Rough figures, taken from calculations and perturbed at random

compound; space group; case; theory; activation energy for migration (along [0 0 1]) [eV]
HfO2; Pca21; interstitial Ag [0], polar orthorhombic, unpaired electrons: 1; approximate r2SCAN; 1.16